Surrogate-model predictions

diamond (C), (Si_C + Sn_C) complex; surrogate HSE06 hybrid DFT; binding energy (positive if they attract) (Fermi level at the conduction band's bottom): -3.18 eV
zincite (ZnO), (Cl_O + In_Zn) complex; ML-predicted HSE06 hybrid DFT; binding energy (positive if they attract) (Fermi level at mid-gap): -0.79 eV
alpha-quartz GeO2 (space group P3121), Ti on Ge's site next to W on Ge's site; surrogate HSE06 hybrid DFT; binding energy (positive if they attract) (Fermi level at the host's own trapped hole's level): 0.04 eV
rutile SnO2 (space group P42/mnm), (F_O + Ni_i) complex; ML-estimated HSE06 hybrid DFT; binding energy (positive if they attract) (F_O(+1) + Ni_i(0) → F_O–Ni_i(+1)): 0.27 eV
diamond-cubic Ge (space group Fd-3m), interstitial H next to interstitial vanadium (V, which isn't a vacancy); ML-HSE06 hybrid DFT; binding energy (positive if they attract) (Fermi level at the valence band's top): 0.83 eV
zinc-blende InP (space group F-43m), Ca on In's site next to S on P's site; estimated HSE06 hybrid DFT; binding energy (positive if they attract) (Ca_In(-1) + S_P(+1) → Ca_In–S_P(0)): 0.64 eV
wurtzite AlN (space group P63mc), Mn on Al's site next to Mo on Al's site; ML-HSE06 hybrid DFT; binding energy (positive if they attract) (between neutral defects): 1.92 eV
4H-SiC (space group P63mc), Mn on C's site next to Zr on C's site; ML-HSE06 hybrid DFT; binding energy (positive if they attract) (Mn_C(0) + Zr_C(0) → Mn_C–Zr_C(0)): 0.65 eV